crystal & space group & method & r2SCAN band gap with spin-orbit coupling [eV] \\
\hline
Mg3GaSb3 & Pnma & ML-r2SCAN+SOC & 0.1 \\